Q: What does ML-r2SCAN on a learned potential's paths give for lanthanum vacancy migration in La$_{3}$F$_{2}$Ga (P4/mmm, No. 123) (path: the easiest)?
A: The migration barrier is 1.01 eV.

Q: What does ML-r²SCAN give for a (1 1 2) slab of Ba$_{8}$Ta$_{6}$Al$_{11}$Cr$_{5}$ (P$\bar{4}$2$_{1}$c, No. 114)?
A: The work function is 2.69 eV.

Q: What does ML-HSE06 give for Cu$_{2}$ReW$_{2}$Cl$_{10}$ (P2$_{1}$/c, No. 14)?
A: The estimated band gap is 1.97 eV.

Task: estimate the ML-r2SCAN+rVV10 result for melt-quenched amorphous SiB$_{0.448}$C$_{2}$ (ρ = 1.547 g/cm³) (remark: a learned potential made the glass).
Answer: Young's modulus 95 GPa